Rough figures, taken from calculations and perturbed at random

At the approximate HSE06 level, migration of the Cl_S–V_S pair in cubic zinc(II) sulfide (ZnS) [F-43m, no. 216] (zinc-blende, triply positive) (remark: The guest and the vacancy have formal charges of one sign, so they may repel, and be kept together only by the definition) shows a 3D migration barrier of 1.54 eV.